Machine-learning estimates, not calculations

Crystal & Symmetry & System & Functional & Remark & Result \\
\hline
bixbyite In2O3 & - & N–Be defect pair (N_{O}–Be_{In}) & ML-HSE06 & - & association energy (Be_{In}^{×} + N_{O}^{••••} ⇌ (Be_{In}–N_{O})^{••••}, positive = bound) 2.97 eV \\
cubic Sc2O3 & Ia-3 & Be on Sc's site next to Zr on Sc's site & surrogate HSE06 & - & association energy (Be_{Sc}′ + Zr_{Sc}^{•} ⇌ (Be_{Sc}–Zr_{Sc})^{×}, positive = bound) 0.48 eV \\
ZnSe & - & Ti–C defect pair (Ti_{Zn}–C_{Se}) & estimated HSE06 & - & association energy (C_{Se}′ + Ti_{Zn}^{•} ⇌ (C_{Se}–Ti_{Zn})^{×}, positive = bound) 1.93 eV \\
GaN & - & H–Te defect pair (H_{i}–Te_{N}) & ML-HSE06 & shallow levels aren't counted & transition level ε(0/2+) measured from the VBM 2.15 eV \\